Surrogate-model predictions

Q: What does estimated HSE06 give for substitutional Pt on the Si sublattice paired with an extra, interstitial Co atom in silicon?
A: The binding energy for Pt_Si(0) + Co_i(+1) → Pt_Si–Co_i(+1) is 0.63 eV.